Properties predicted by machine learning for materials that may not exist (not first-principles results).

formula	space group	functional	remark	result
antimony (0001) in contact with rock salt-type hafnium carbide (110)	-	ML-r2SCAN+rVV10	this method failed a lab check	separation work 2.11 J m⁻²
ordered K<sub>2.5</sub>Rb<sub>2.5</sub>SnAs<sub>1.5</sub>P<sub>1.5</sub>	P-1, #2	ML-r2SCAN+rVV10	without LO-TO splitting	highest optical phonon frequency at Γ 304 cm⁻¹